At the ML-r²SCAN+rVV10 level, Ge<sub>6</sub>H<sub>6</sub>N<sub>4</sub>O<sub>2</sub> (space group P-1, triclinic) shows an elastic tensor component C<sub>66</sub> of 16.5 GPa.